# Neural-network predictions for known or invented materials (not first-principles results)

crystal & space group & system & method & remark & result \\
\hline
Cs$_2$AgNbS$_4$ & #70 & $\mathrm{Ag_{Nb}}$ & ML-HSE06 & further charges may be stable & (0/−) level relative to the valence band maximum 1.4 eV \\
Cr$_2$AlC(0001) on top of Te(10$\bar{1}$0) & - & - & ML-r2SCAN+rVV10 with HSE06 band edges & this method failed a lab check & n-type barrier height 0.3 eV \\
Rb2SbIBr2Cl7 & I-4m2 & - & ML-r2SCAN+rVV10 & - & formation energy per atom -1.2 eV atom⁻¹ \\
Ge2O5 & P4/nmm & - & ML-HSE06 & - & predicted bandgap 3.2 eV \\
GaAl$_2$Te$_3$ & #12 & - & ML-r2SCAN+rVV10 & - & K$_0$ 22 GPa \\
Pm-3m FeCo(110) on R-3m Sr2NBr(10-11) & - & - & ML-r2SCAN+rVV10 with HSE06 band edges & this method failed a lab check & n-type barrier height 1.8 eV \\
CaGa$_2$SnO$_6$ & #148 & - & ML-r²SCAN & - & hole effective mass 4 m0 \\
Cr2Cu6SiPt2 & P2 & - & ML-r²SCAN & - & Drude plasma frequency 2.6 eV \\
K$_4$Mn$_2$O$_5$ & #70 & - & ML-r2SCAN+U and HSE06 & - & static dielectric constant κ 9 \\
Mg$_3$Zn$_{12}$SnS$_{16}$ & #217 & - & ML-r²SCAN & - & ε$_∞$ (r2SCAN) 5.4 \\
Pt$_7$B$_3$(21$\bar{3}$0) & #186 & - & ML-r²SCAN & - & γ$_{surf}$ 1.6 J/m² \\
Ag2In4GaAlSb4Te4 & P-42m & (001) surface & ML-r2SCAN+rVV10 & - & valence band maximum below the vacuum level 5.2 eV \\